Estimated by a model fitted to DFT

Formula & Space group & System & Theory & Remark & Result \\
\hline
monoclinic HfO2 & - & P_O-Cu_i complex & estimated HSE06 & shallow levels aren't counted & +1/0 charge-state transition energy above the VBM 2.58 eV \\
SiC & - & As_C-V_C pair in charge state 0, 3C & ML-estimated HSE06 & - & migration enthalpy 4.62 eV \\
anatase TiO2 & I41/amd & Co atom at an interstitial site beside N replacing an O atom & surrogate HSE06 & shallow levels aren't counted & +1/0 transition level relative to the CBM (downward) 0.76 eV \\
GaAs & F-43m & Cu atom at an interstitial site, q = 0, zinc-blende & ML-predicted r2SCAN & - & activation energy for migration 0.29 eV \\
2H-MoS2 & P63/mmc & P_S substitutional defect as a nearest neighbour of the Sr_Mo substitutional defect & estimated HSE06 & - & binding energy (positive if they attract) (Fermi level at mid-gap) 0.19 eV \\
litharge-type SnO & - & Ag atom occupying a Sn site paired with substitutional Al on the Sn sublattice & ML-estimated HSE06 & shallow levels aren't counted & transition level for -1/-2 relative to the VBM 0.57 eV \\
wurtzite GaN & - & Y on the Ga sublattice adjacent to one Ti atom in place of a host Ga atom & estimated HSE06 & - & binding energy (positive if they attract) (between neutral defects) 0.14 eV \\
germanium & - & complex of zinc at a germanium site and a hydrogen interstitial & ML-HSE06 & - & binding energy evaluated at the conduction band's bottom 0.5 eV \\
monoclinic ZrO2 & - & 1NN complex of substitutional W on the Zr site with one I atom in place of a host O atom & ML-estimated HSE06 & - & binding energy when E_F lies at mid-gap -0.07 eV \\
rutile GeO2 & P42/mnm & Li atom occupying a Ge site paired with a vacant O site & ML-HSE06 & shallow levels aren't counted & +1/0 ionization level above the VBM 0.71 eV \\
tetragonal SrTiO3 & - & Ga on Sr's site next to Zr on Ti's site & ML-HSE06 & - & fixed-charge binding energy (q = +1) 0.01 eV \\
silicon & - & Sb_Si-Fe_i complex & ML-HSE06 & - & energy lowering upon pairing, Sb_Si(+1) + Fe_i(0) → Sb_Si–Fe_i(+1) 0 eV \\
beta-Si3N4 & - & complex of a Zn atom occupying a Si site and a K interstitial & ML-predicted HSE06 & - & binding energy (positive if they attract) (Zn_Si(-1) + K_i(+1) → Zn_Si–K_i(0)) 1.05 eV \\
GaSb-I & - & Mg replacing a Ga atom paired with an extra, interstitial F atom & estimated HSE06 & - & fixed-charge binding energy (q = 0) 0.55 eV \\
zinc-blende BN & - & In on B's site next to La on B's site & surrogate HSE06 & - & defect-pair binding energy for In_B(+1) + La_B(+1) → In_B–La_B(+2) 0.55 eV \\
SiGe, ordered as zinc blende (the real alloy is random) & - & O_Ge-F_i pair & ML-HSE06 & - & binding energy for O_Ge(+2) + F_i(-1) → O_Ge–F_i(+1) 2.4 eV \\